Machine-learning estimates for materials that may not exist (not calculations)

Task: estimate the ML-DFT-r2SCAN result for Y4Ag3Au in P4/mmm.
Answer: second-order elastic constant C66 33.7 GPa

Q: What does ML-r2SCAN+rVV10 give for C10H18Br8NiO2 in P-1, No. 2?
A: The second-order elastic constant C66 is 6.6 GPa.

Task: estimate the ML-DFT-r2SCAN result for CsBiUO2(PO4)2 in P-1, No. 2.
Answer: second-order elastic constant C66 14.7 GPa

Task: estimate the ML-DFT-r2SCAN result for Li3TaTeSe2S in Cm, No. 8.
Answer: second-order elastic constant C66 5.3 GPa

Task: estimate the ML-DFT-r2SCAN result for Sc4BSe3 in Cmmm, No. 65.
Answer: second-order elastic constant C66 52.7 GPa

Task: estimate the ML-r2SCAN+rVV10 result for Ba2YBi3 in Immm, No. 71.
Answer: second-order elastic constant C66 14.4 GPa

Task: estimate the ML-DFT-r2SCAN result for Mn2Co2IrGaAl2 in P-4m2, No. 115.
Answer: second-order elastic constant C66 49.6 GPa

Task: estimate the ML-DFT-r2SCAN result for copper peroxide (CuO2) in P21/c, No. 14.
Answer: second-order elastic constant C66 57.0 GPa

Q: What does ML-DFT-r2SCAN give for SrMnNiGe2 in I-4m2, No. 119?
A: The second-order elastic constant C66 is 42.5 GPa.

Task: estimate the ML-DFT-r2SCAN result for Ag2Au in I4/mcm, No. 140.
Answer: second-order elastic constant C66 31.2 GPa

Task: estimate the ML-r2SCAN+rVV10 result for C12H16F6N2O4Ni2 in P-1, No. 2.
Answer: second-order elastic constant C66 10.5 GPa

Q: What does ML-DFT-r2SCAN give for Ru2Ti in I4/mmm?
A: The second-order elastic constant C66 is 133.7 GPa.

Q: What does ML-DFT-r2SCAN give for VRhBi in Pnma, No. 62?
A: The second-order elastic constant C66 is 42.2 GPa.

Task: estimate the ML-r2SCAN+rVV10 result for MgCN3H6Br3 in C2/c, No. 15.
Answer: second-order elastic constant C66 6.6 GPa

Task: estimate the ML-r2SCAN+rVV10 result for La3Cd3Cl2 in Ibam, No. 72.
Answer: second-order elastic constant C66 25.8 GPa

Q: What does ML-r2SCAN+rVV10 give for Ra3LaTe4 in P4mm?
A: The second-order elastic constant C66 is 27.8 GPa.